Surrogate-model predictions

Within estimated HSE06 hybrid DFT, Kᵢ–F_C in 4H-silicon carbide is found to have a binding energy of the complex for F_C⁻ + Kᵢ⁺ → (F_C-Kᵢ)⁰ (energy released on pairing) of 1.92 eV.

Within ML-HSE06 hybrid DFT, Sn_Ga–Na_Ga in monoclinic gallia is found to have a binding energy of the complex for neutral pair from neutral constituents (energy released on pairing) of 3.57 eV.

Al on Hf's site next to As on Hf's site in monoclinic HfO2 (space group P21/c) was studied in ML-predicted HSE06 hybrid DFT, where its binding energy of the complex for Al_Hf⁻ + As_Hf³⁻ → (Al_Hf-As_Hf)⁴⁻ (energy released on pairing) equals -0.13 eV.

Sr_Al–Ca_Al in α-aluminium oxide (space group #167) was studied in surrogate HSE06 hybrid DFT, where its binding energy of the complex for Ca_Al⁻ + Sr_Al⁰ → (Ca_Al-Sr_Al)⁻ (energy released on pairing) equals 0.52 eV.